Rough figures, taken from calculations and perturbed at random

wurtzite GaN in P63mc, Si on Ga's site next to interstitial N; approximate HSE06; binding energy (Fermi level at the conduction band's bottom) 1.17 eV
Ge in Fd-3m, Ag interstitial with charge +1, diamond-cubic; approximate HSE06; migration energy (in all three dimensions) 0.47 eV
HfSiO4 in I41/amd, C migration by the vacancy mechanism, zircon-type, on O's site, paired with a vacancy of O, charge 0; approximate r2SCAN (remark: In r2SCAN a form with the empty site further from the guest, or the host further rearranged, lies up to 0.8 eV below the lowest compact form); long-range migration barrier (along [1 0 0]) 1.71 eV
Y3Al5O12, Ga_i carrying total charge +1, garnet; approximate r2SCAN; migration enthalpy (in all three dimensions) 0.09 eV
baddeleyite-type HfO2, oxygen vacancy paired with the oxygen vacancy; approximate HSE06; binding energy (positive if they attract) (Fermi level at the host's own trapped hole's level) -0.71 eV
YOF in R-3m, iron migration by the vacancy mechanism, rhombohedral, on Y's site, paired with a vacancy of Y, charge -3, unpaired electrons: 5; approximate r2SCAN; migration barrier (within the (0 0 1) plane) 3.04 eV
silicon, As on Si's site next to interstitial C; approximate HSE06; 0/-1 ionization level above the VBM 0.32 eV
WS2 in P63/mmc, interstitial antimony diffusion, bulk 2H, charge 0, unpaired electrons: 1; approximate r2SCAN (remark: r2SCAN's barrier changed by -0.34 eV from the smaller supercell to the larger, so it may not be converged in the cell's size); migration barrier (within the (0 0 1) plane) 0.96 eV
monoclinic ZrO2, Ge on Zr's site next to interstitial O; approximate HSE06; energy of the +2/+1 transition above the valence band top 0.78 eV
Hf0.5Zr0.5O2 in hafnia's polar orthorhombic form, with Hf and Zr in alternate (001) planes, C on O's site next to Si on Hf's site; approximate HSE06; energy of the +1/-2 transition below the conduction band bottom 2.53 eV
Si2N2O in Cmc21, O_N substitution next to a vacant nitrogen site; approximate HSE06 (remark: v_N can rearrange into a lower defect); defect-pair binding energy for O_N(0) + v_N(-1) → O_N–v_N(-1) 1.87 eV
α-quartz GeO2 in P3121, complex of F occupying one O site and P on the Ge sublattice at nearest-neighbour separation; approximate HSE06 (remark: F_O–P_Ge(0) has rearranged away from the named sites); binding energy in the neutral charge state 2.23 eV
4H-SiC in P63mc, B_C-C_i complex; approximate HSE06 (remark: B_C–C_i(+1) has rearranged away from the named sites); binding energy (positive if they attract) (Fermi level at mid-gap) 3.07 eV
bixbyite In2O3, N_O-Zn_In complex; approximate HSE06; binding energy (positive if they attract) (N_O(+3) + Zn_In(-1) → N_O–Zn_In(+2)) 2.44 eV
rhombohedral LaAlO3, Sr on La's site next to interstitial H; approximate HSE06; stabilization energy of the pair in Sr_La(0) + H_i(+1) → Sr_La–H_i(+1) -0.09 eV
α-quartz SiO2, nearest-neighbour pair of the Na interstitial and the Al_Si substitutional defect; approximate HSE06; energy gain upon Al_Si(0) + Na_i(+1) → Al_Si–Na_i(+1) 0.01 eV
β-Ga2O3, Ti substituting for Ga beside substitutional Hf on the Ga sublattice; approximate HSE06; binding energy (positive if they attract) (Hf_Ga(+1) + Ti_Ga(0) → Hf_Ga–Ti_Ga(+1)) -0.12 eV
α-Al2O3 in R-3c, O monovacancy next to a single Al vacancy; approximate HSE06 (remark: v_Al can rearrange into a lower defect); binding energy (positive if they attract) (between neutral defects) 7.21 eV
bulk 2H-WSe2, W monovacancy next to substitutional Cl on the Se site; approximate HSE06 (remark: Cl_Se–v_W(-3) may not be converged; at or just beyond a band edge in HSE06); thermodynamic -2/-3 level above the valence band 1.45 eV
SnO, interstitial Cr atom [+1], tetragonal, unpaired electrons: 3; approximate HSE06 (remark: If the spin changes on the way, to 5 unpaired electrons, the barrier in r2SCAN could be as low as 1.24 eV; If the spin changes on the way, to 5 unpaired electrons, the barrier in HSE06 could be as low as 1.06 eV); energy barrier for diffusion (excluding formation) (within the (0 0 1) plane) 1.5 eV
bulk 2H-MoS2, molybdenum vacancy next to an extra, interstitial hydrogen atom; approximate HSE06 (remark: v_Mo–H_i(-3) may not be converged); fixed-charge binding energy for v_Mo(-2) + H_i(-1) → v_Mo–H_i(-3) 2.2 eV
A-type La2O3, one F atom in place of a host O atom adjacent to the La monovacancy; approximate HSE06 (remark: the host may rearrange around F_O–v_La(0); F_O–v_La can rearrange into a lower defect; a level of F_O(0) may be missing; the host may rearrange around v_La(0)); neutral-state association energy 4.71 eV
anatase TiO2, complex of a F atom occupying an O site and Y on the Ti site; approximate HSE06; energy released by the reaction F_O(+1) + Y_Ti(0) → F_O–Y_Ti(+1) 0.75 eV
MgO, interstitially diffusing Ti with charge +2, rock-salt, unpaired electrons: 2; approximate HSE06 (remark: In r2SCAN a form with the displaced host atom further from the guest, or the host further rearranged, lies up to 0.2 eV below the lowest compact form); migration barrier (in all three dimensions) 0.73 eV
Sc2O3 in Ia-3, interstitial B diffusion, bixbyite, charge +3; approximate HSE06; hopping barrier for long-range diffusion (in all three dimensions) 1.99 eV
cubic BN, diffusing Hf interstitials carrying total charge +4; approximate HSE06; migration barrier (in all three dimensions) 3.91 eV
LiTaO3 in R3c, interstitial Be atoms with charge +2, rhombohedral; approximate r2SCAN; rate-limiting migration barrier (within the (0 0 1) plane) 0.35 eV
cuprite Cu2O, first-neighbour pair formed by the N_O substitutional defect and a single N atom replacing O; approximate HSE06; thermodynamic charge transition level (-1/-2) from the valence band 1.47 eV